Crystal & Method & Remark & Schottky barrier height for electrons [eV] \\
\hline
Fd-3m LiZn(111) on P41212 MgAs4(100) & ML-r2SCAN+rVV10 with HSE06 band edges & this method failed a lab check & 0.71 \\
monoclinic Sc₂Si₂O₇(110) covered by cubic HfRu(110) & ML-r2SCAN+rVV10 with HSE06 band edges & this method failed a lab check & 1.38 \\
Cmcm TiSi2(010) on Fm-3m Li3Sb(100), fit 3 & ML-r2SCAN+rVV10 with HSE06 band edges & this method failed a lab check & 0.71 \\
tetragonal AlInAs₂(100) [zincblende (110)] covered by cubic MgAg(100) & ML-r2SCAN+rVV10 with HSE06 band edges & this method failed a lab check & 0.63 \\
trigonal Ge₂As₂Te₅(0001) covered by cubic Co₂FeGa(110) & ML-r2SCAN+rVV10 with HSE06 band edges & this method failed a lab check & 0.02 \\
Pbcn W2C(010) on P-4m2 AlInP2(100) [zincblende (110)] & ML-r2SCAN+rVV10 with HSE06 band edges & this method failed a lab check & 1.01 \\
rhombohedral RbTmO₂(10-14) covered by tetragonal MoSi₂(110), coincidence cell 2 & ML-r2SCAN+rVV10 with HSE06 band edges & this method failed a lab check; 4f levels left out & 1.87 \\
tetragonal ZnSnAs₂(101) covered by tetragonal Ti₅Si₄(001) & ML-r2SCAN+rVV10 with HSE06 band edges & this method failed a lab check & 0.32 \\